Estimated by a model fitted to DFT

* alpha-Al2O3, C_O–Cu_i center: surrogate HSE06 (remark: shallow levels aren't counted) (−/3−) transition level above the valence band 8.07 eV
* c-BN, Ca_B–O_N center: ML-HSE06 (remark: shallow levels aren't counted) (0/−) acceptor level above the valence band 5.62 eV
* Ge, Ba_Ge–Vac_Ge center: estimated HSE06 Eb (EF at the CBM, positive if bound) 2.87 eV
* rock-salt TaC (Fm-3m, cubic), Vac_C-mediated Cr_C diffusion: ML-estimated r2SCAN migration barrier 4.07 eV
* β-Si3N4 (P63/m), Se on N's site next to a vacancy of N: ML-estimated HSE06 Eb (Se_N⁺ + Vac_N⁰ → (Se_N–Vac_N)⁺, positive if bound) 0.73 eV
* GaN, As_N–K_Ga center: surrogate HSE06 Eb (As_N⁰ + K_Ga²⁻ → (As_N–K_Ga)²⁻, positive if bound) -0.08 eV
* GaAs, As_Ga–Li_i center: ML-estimated HSE06 (remark: shallow levels aren't counted) (+/−) transition level above the valence band 1.32 eV
* m-HfO2, Ti_Hf–Na_i center: ML-HSE06 (remark: shallow levels aren't counted) (0/−) acceptor level below the conduction band 0.75 eV
* MgO, interstitial Cl diffusion, singly negative: ML-predicted HSE06 migration barrier 1.44 eV
* zircon (ZrSiO4), Cu_Zr–Sn_Si center: surrogate HSE06 Eb (neutral defects, positive if bound) 0.61 eV
* CuAu-I ordered GaInAs2 (P-4m2, tetragonal), Al_Ga–Ta_In center, modeled as an ordered alloy: ML-predicted HSE06 (remark: shallow levels aren't counted) (+/0) donor level above the valence band 0.6 eV
* hexagonal La2O3 (P-3m1, trigonal), C_La–Li_i center: estimated HSE06 (remark: shallow levels aren't counted) (2−/3−) triple acceptor level above the valence band 4.1 eV
* cubic In2O3, Mo_In–Nb_In center: ML-predicted HSE06 (remark: shallow levels aren't counted) (4+/3+) transition level above the valence band 1.65 eV
* low quartz (SiO2), Ge_Si–C_i center: estimated HSE06 Eb (Ge_Si⁰ + C_i²⁻ → (Ge_Si–C_i)²⁻, positive if bound) 0.98 eV
* 4H-SiC (P63mc), S on C's site next to S on Si's site: ML-estimated HSE06 Eb (S_C⁺ + S_Si⁰ → (S_C–S_Si)⁺, positive if bound) 1.68 eV
* rhombohedral AlLaO3 (R-3c, rhombohedral), Be_Al–Nb_Al center: surrogate HSE06 Eb (Be_Al⁺ + Nb_Al²⁺ → (Be_Al–Nb_Al)³⁺, positive if bound) 0.04 eV